Output of a DFT surrogate for materials that may not exist:

crystal, symmetry, system, theory, E_mig [eV]
Na₂Sn₂GeO₇, "P2₁3, cubic", "migration of the Na interstitial, ion charge: 1, path: the easiest", ML-HSE06 on a learned potential's paths, 0.39